Approximate values: calculated results with some random noise added.

When RuSb on GaN(10-10) (remark: this method failed its lab check) is treated with approximate r²SCAN with HSE06 band edges, the Schottky barrier to the conduction band is about 1.92 eV.
Within the approximate r²SCAN with hybrid band edges approximation, the conduction-band offset ΔE_c (barrier for electrons) for amorphous Sc0.9Hf0.1O1.55 deposited on InP (remark: a learned potential made the glass; this method failed its lab check) takes the value 2.73 eV.
Q: What is the approximate r²SCAN with HSE06 band edges Schottky barrier to the conduction band for Al on 4H-SiC(000-1) (remark: this method failed its lab check)? A: about 1.9 eV.
For Dy on CdS(10-10) (remark: this method failed a lab check: a barrier's change between two contacts on one III–V crystal; this method failed a lab check: a barrier's change between two nitrides or other such compounds on Si or Ge; 4f levels left out), the Schottky barrier to the conduction band expected from approximate r²SCAN with HSE06 band edges is about -0.2 eV.
The approximate r²SCAN with HSE06 band edges functional places the Schottky barrier to the conduction band for the Si(111)–Be interface at 0.88 eV.
Next is the AlN(10-10)–ZrRu2 interface (remark: this method failed its lab check), where approximate r²SCAN with HSE06 band edges puts the Schottky barrier to the conduction band at 2.38 eV.
With exchange and correlation described by approximate r²SCAN with HSE06 band edges, the Schottky barrier to the conduction band for the AlN(0001)–Mg5Ga2 interface (remark: this method failed its lab check) is 2.64 eV.
Going by approximate r²SCAN with HSE06 band edges, the Schottky barrier to the conduction band for the Si(100)–ReSi interface, with segregated Ti (remark: this method failed its lab check) should be about 1.00 eV.
Within approximate r²SCAN with HSE06 band edges, the Schottky barrier to the conduction band for the AlSb(110)–Ga interface (remark: this method failed a lab check: a barrier's change between two contacts on one III–V crystal; this method failed a lab check: a barrier's change between two nitrides or other such compounds on Si or Ge) comes to 1.1 eV.
For amorphous Be0.6Hf0.4O1.4 deposited on GaN (remark: a learned potential made the glass; this method failed a lab check: barrier for electrons), the approximate r²SCAN with hybrid band edges conduction-band offset ΔE_c (barrier for electrons) is about 2.10 eV.
In approximate r²SCAN+rVV10 with HSE06 band edges, the Schottky barrier to the conduction band associated with I4/mmm TiGa3(101) on P3121 Te(10-10) (remark: this method failed a lab check: a barrier's change between two metals on one substrate) is about 0.44 eV.
Question: For the Ge(100)–PtSb interface (remark: this method failed its lab check), what is the Schottky barrier to the conduction band in approximate r²SCAN with HSE06 band edges? Answer: 0.92 eV.
Approximate r²SCAN+rVV10 with HSE06 band edges | Hf(0001)/single-layer antimonene (remark: this method failed a lab check: a barrier's change between two contacts, against spectra) | Schottky barrier to the conduction band | about 0.3 eV
With the approximate r²SCAN with HSE06 band edges functional, the Schottky barrier to the conduction band for the Ge(111)–RuSb interface (remark: this method failed its lab check) works out to 1.01 eV.
